Estimates for ideal, clean interfaces

formula & theory & remark & interface separation energy [J/m²] \\
\hline
monoclinic Pt₃Si (110) on L21 Co₂FeAl (100) & surrogate r2SCAN+rVV10 & - & 3.98 \\
perovskite potassium magnesium hydride (100) on tetragonal MgAs₄ (100) & surrogate r2SCAN+rVV10 & - & 0.54 \\
cubic MgAg (100) on rhombohedral arsenic (0001) & surrogate r2SCAN+rVV10 & - & 0.9 \\
C15 PrMg₂ (111) on 4H silicon carbide (0001)A & surrogate r2SCAN+rVV10 & this method failed a lab check: work of separation & 4.18 \\